Surrogate-model predictions

surrogate r²SCAN+rVV10 run on hexagonal PtSn(10-10)/bcc Ta(100) stack finished: work of separation = 3.47 J m-2
surrogate r²SCAN+rVV10 run on Pnnm CuSe2(101) on I41/amd YSi2(001) finished: work of separation = 1.77 J m-2
surrogate r²SCAN+rVV10 run on trigonal PtSe2(0001)/tetragonal TiAl(101) stack finished: work of separation = 1.53 J m-2
surrogate r²SCAN+rVV10 run on TiN(001)/WO3(−101) (monoclinic tungsten trioxide structure) interface (remark: this method failed a lab check: a work of adhesion's change between two substrates) finished: work of separation = 1.38 J m-2
surrogate r²SCAN+rVV10 run on tetragonal BaZrN2(001)/pyrite-type RuTe2(100) stack finished: work of separation = 0.73 J m-2
surrogate r²SCAN+rVV10 run on La(001)/Sr-ended SrZrO3(010) (orthorhombic perovskite structure) interface (remark: this method failed a lab check: a work of adhesion's change between two substrates) finished: work of separation = 1.18 J m-2
surrogate r²SCAN+rVV10 run on cubic NbC(100)/tetragonal Mo5Ge3(100) stack finished: work of separation = 1.78 J m-2
surrogate r²SCAN+rVV10 run on tetragonal Ta2B(101)/delafossite PtCoO2(0001) stack finished: work of separation = 6.51 J m-2
surrogate r²SCAN+rVV10 run on tetragonal TaP(001)/rhombohedral SrCN2(01-12) stack (remark: this method failed a lab check: work of separation) finished: work of separation = 1.58 J m-2
surrogate r²SCAN+rVV10 run on monoclinic BiVO4(010)/monoclinic HfSe3(001) stack finished: work of separation = 0.29 J m-2
surrogate r²SCAN+rVV10 run on fcc Cu(110)/antiperovskite K3AuO(110) stack (remark: this method failed a lab check: work of separation) finished: work of separation = 1.23 J m-2
surrogate r²SCAN+rVV10 run on C15 HfMo2(111)/monoclinic ScNbO4(010) stack (remark: this method failed a lab check: work of separation) finished: work of separation = 2.27 J m-2